## interface of InAs with AlN grown on Hg$_{0.3125}$Mg$_{0.6875}$S(001)
ML-HSE06 + SOC results
remark: this method failed a lab check
electron barrier from InAs into AlN: 1.66 eV

## InAlAs$_{2}$(001)–LaS interface
ML-DFT-r2SCAN results
interface energy E$_{int}$: 0.34 J m-2

## trigonal HfTe$_{2}$ (hafnium(IV) telluride) [P-3m1], neutral Te monovacancy, tellurium-rich environment
ML-r²SCAN+rVV10 results
formation energy: 3.21 eV

## orthorhombic GdTe$_{2}$S [Cmcm]
ML-r²SCAN+rVV10 results
shear modulus G: 27.0 GPa

## Lu7ReN8 [Fm-3m], (100) surface
ML-RPBE results
DFT-RPBE adsorption energy E$_{ads}$ of H: -0.76 eV

## Y$_{3}$Ga on top of ZrO$_{2}$
ML-DFT-r2SCAN results
remark: a learned potential made the glass; this method failed a lab check
effective metal work function: 3.56 eV

## a-LaZrO$_{x}$N$_{y}$ (La:Zr = 81:19, O:N = 94:6)
ML-DFT-r2SCAN results
remark: a learned potential made the glass
static dielectric constant ε$_{0}$: 26.7

## tetragonal GaZnBaGe$_{2}$ [I-4m2]
ML-DFT-r2SCAN results
Drude plasma frequency: 4.51 eV

## film of Mo(110) on orthorhombic perovskite-type LaGaO$_{3}$(100)
ML-r²SCAN+rVV10 with HSE06 band edges results
Schottky barrier height for electrons: 1.53 eV

## monoclinic TaSr$_{2}$N$_{3}$ [C2/c], N monovacancy
ML-DFT-HSE06 results
remark: further charges may be stable
trap level E$_{t}$ − E$_{v}$ (0/-1): 3.18 eV

## monolayer Sb$_{2}$Te$_{3}$ in contact with Bi(0001)
ML-r²SCAN+rVV10 results
rigid work of separation: 0.34 J m-2

## rhombohedral MgCaSiSb$_{3}$F$_{21}$ [R3c]
ML-r²SCAN and r²SCAN+rVV10 results
static dielectric constant ε$_{0}$: 4.87

## KCuMnV2(PO4)3 [C2/c]
ML-r²SCAN+U results
predicted bandgap energy: 0.57 eV

## film of Ce(001) on HfO$_{2}$(101) (tetragonal zirconia type)
ML-r²SCAN+rVV10 results
remark: this method failed a lab check
W$_{sep}$: 1.74 J m-2

## hexagonal AlMg$_{2}$ScB$_{8}$ [P6/mmm]
ML-DFT-r2SCAN results
room-temperature resistivity: 8.9 micro-ohm cm

## Si(100)–NiSb interface, with interfacial Al
ML-r²SCAN with HSE06 band edges results
remark: this method failed a lab check
Schottky barrier height for electrons: 0.58 eV

## SrBa2O3 [Immm]
ML-PBE0 results
clamped-ion dielectric permittivity ε(∞): 3.55

## amorphous N34Hf23Nb34H9 at 2.156 g/cm³
ML-DFT-r2SCAN results
remark: a learned potential made the glass
static dielectric constant ε$_{0}$: 17.3

## a-AlSiO$_{x}$N$_{y}$ (Al:Si = 63:37, O:N = 60:40)
an ML model of a learned potential results
ρ: 2.89 g/cm^3

## Ge3Ta2O8 [C2/c]
ML-DFT-HSE06 results
enthalpy of formation: -2.08 eV/atom

## a-Si$_{0.54}$Al$_{0.46}$O$_{1.77}$
an ML model of a learned potential results
ρ: 2.44 g/cm^3

## film of Sn(100) on fluorite-type PbF$_{2}$(111)
ML-r²SCAN+rVV10 with HSE06 band edges results
Schottky barrier height for electrons: 2.12 eV

## orthorhombic Ga$_{2}$Al$_{2}$ZrHf$_{7}$N$_{4}$(101) surface [Fmm2]
ML-DFT-r2SCAN results
specific surface energy: 1.89 J m-2

## tetragonal Pb$_{2}$YSrO$_{5}$ [P4/nmm], Pb/Y site exchange, charge: 0
ML-r²SCAN+U results
E$_{f}$ (close antisite pair): 0.97 eV